Machine-learning estimates (not simulated directly):

When the polar orthorhombic hafnia-structured ZrO$_2$(100)–Sb(0001) interface is calculated with ML-r2SCAN+rVV10 with HSE06 band edges, the n-type barrier height is 1.74 eV.
When Re(0001) on BeAl2O4(100) (olivine structure) is calculated with ML-r2SCAN+rVV10 with HSE06 band edges, the n-type barrier height is 5.05 eV.